At the ML-HSE06 level, an In_Cd center in monoclinic ZnCdSe2 [Cm] (remark: further charges may be stable) shows a transition level above valence band (+1/0) of 1.85 eV.

According to ML-HSE06, a Cl_O center in orthorhombic YBO2Se [Cmc21] (remark: further charges may be stable) has a transition level above valence band (+1/0) of 2.58 eV.

According to ML-r2SCAN+rVV10 with HSE06 band edges, F on O's site in ZnAs2O4 [P21/c] (remark: further charges may be stable) has a transition level above valence band (+1/0) of 3.16 eV.

At the ML-DD-RSH-CAM level, O on S's site in Cr2VS4 [Cm] (remark: further charges may be stable) shows a transition level above valence band (+1/0) of 0.01 eV.